A fitted model's guesses.

Within ML-r²SCAN, Sr3Ce2UN6 (C2/m) is found to have a DOS at the Fermi level of 0.62 per eV per atom. CrIn3Ag3Te2S5 (Cm) was studied in ML-r²SCAN, where its Fermi-level spin polarization magnitude equals 82.5 %. Within ML-r²SCAN, Pd4SbGaAs (P4/mmm) is found to have a spectral reflectance R(λ) at 650 nm of 64.1 %. Mg11As4Se5 (C2/m) was studied in ML-r2SCAN shifted to the HSE06 gap, where its predicted absorption onset relative to the band gap equals 0.401 eV. MgAl2CdSb2Te2 (R3m) was studied in ML-r2SCAN+rVV10 and r2SCAN, where its max. thickness-shear k² equals 0.1 %. Within ML-r²SCAN, V2Cu3Zn4 (C2/m) is found to have a volume dependence of the magnetic moment, ∂ln m/∂ln V of 2.17. Within ML-r2SCAN+rVV10, La5BiCa4 (I4/mmm) is found to have a crystal binding energy relative to isolated atoms of 3.42 eV/atom. YNiRuGe2 (I-4m2) was studied in ML-r²SCAN, where its cohesive energy including spin-orbit coupling equals 5.16 eV/atom. Within ML-r²SCAN, Hf5Ru6Zn (Immm) is found to have a C13 of 136 GPa. Within ML-r2SCAN+rVV10, C14H30N8S4Mn (P-1) is found to have a bulk modulus under hydrostatic loading of 12 GPa. GaZrTaSe6 (P42nm) was studied in ML-r²SCAN, where its maximum energy harvesting figure of merit equals 0.34 GPa. Within ML-r2SCAN+rVV10, Sr2N (R-3m) is found to have an imaginary part of the dielectric constant due to interband transitions at 2 eV of 2.84.